Estimates from a network trained on simulations for materials that may not exist (not calculations):

With ML-r2SCAN, we obtain for orthorhombic Ba₄MgPd₂ (space group Ima2, no. 46) a ρλ product along the best axis of 38 ×10⁻¹⁶ Ω m².